ML estimates for real and hypothetical materials (not first-principles results).

According to ML-HSE06 with spin–orbit coupling, the In$_{0.5625}$Ga$_{0.4375}$As$_{0.125}$P$_{0.875}$/In$_{0.5625}$Al$_{0.4375}$As$_{0.0625}$P$_{0.9375}$ heterojunction on a (001) GaAs substrate (remark: this method failed a lab check) has a conduction band step from the first layer to the second layer of 0.20 eV.

At the ML-HSE06 with spin–orbit coupling level, In0.125Ga0.875As0.9375P0.0625/ZnS0.125Se0.875 on In0.75Al0.25As(001) (remark: this method failed a lab check) shows a conduction band step from the first layer to the second layer of 0.47 eV.

At the ML-HSE06 with spin–orbit coupling level, the Ga$_{0.4375}$Al$_{0.5625}$As/In$_{0.3125}$Al$_{0.25}$Ga$_{0.4375}$P heterojunction on a (110) GaAs substrate (remark: this method failed a lab check) shows a conduction band step from the first layer to the second layer of -0.07 eV.

At the ML-HSE06 with spin–orbit coupling level, the Ga$_{0.3125}$In$_{0.6875}$As/AlSb$_{0.4375}$As$_{0.5625}$ heterojunction on a (001) GaAs substrate (remark: this method failed a lab check) shows a conduction band step from the first layer to the second layer of 0.59 eV.

At the ML-HSE06 with spin–orbit coupling level, the gallium arsenide/In$_{0.5}$Ga$_{0.5}$As$_{0.875}$P$_{0.125}$ heterojunction on a (001) InSb substrate (remark: this method failed a lab check) shows a conduction band step from the first layer to the second layer of 0.11 eV.

According to ML-HSE06 with spin–orbit coupling, the AlP$_{0.375}$As$_{0.625}$/Al$_{0.875}$Ga$_{0.125}$As$_{0.75}$P$_{0.25}$ heterojunction on a (001) GaAs substrate (remark: this method failed a lab check) has a conduction band step from the first layer to the second layer of 0.12 eV.

At the ML-HSE06 with spin–orbit coupling level, the Al$_{0.5625}$In$_{0.4375}$As/aluminum phosphide heterojunction on a (001) GaAs substrate (remark: this method failed a lab check) shows a conduction band step from the first layer to the second layer of -0.51 eV.

At the ML-HSE06 with spin–orbit coupling level, the InP$_{0.0625}$As$_{0.9375}$/AlN$_{0.75}$P$_{0.25}$ heterojunction on a (001) In$_{0.375}$Ga$_{0.625}$As substrate (remark: this method failed a lab check) shows a conduction band step from the first layer to the second layer of 0.95 eV.

At the ML-HSE06 with spin–orbit coupling level, the Ga$_{0.25}$Al$_{0.75}$As/Ga$_{0.875}$Al$_{0.125}$As heterojunction on a (110) GaAs substrate (remark: this method failed a lab check) shows a conduction band step from the first layer to the second layer of -0.14 eV.

According to ML-HSE06 with spin–orbit coupling, the Ge$_{0.78125}$Si$_{0.21875}$/Ge$_{0.59375}$Si$_{0.40625}$ heterojunction on a (001) Si$_{0.65625}$Ge$_{0.34375}$ substrate (remark: this method failed a lab check) has a conduction band step from the first layer to the second layer of -0.07 eV.

At the ML-HSE06 with spin–orbit coupling level, InAs/In0.0625Al0.9375As0.25Sb0.75 on InAs(001) (remark: this method failed a lab check) shows a conduction band step from the first layer to the second layer of 1.29 eV.

According to ML-HSE06 with spin–orbit coupling, the gallium arsenide/Ge$_{0.65625}$Si$_{0.34375}$ heterojunction on a (001) GaAs substrate (remark: this method failed a lab check) has a conduction band step from the first layer to the second layer of -0.08 eV.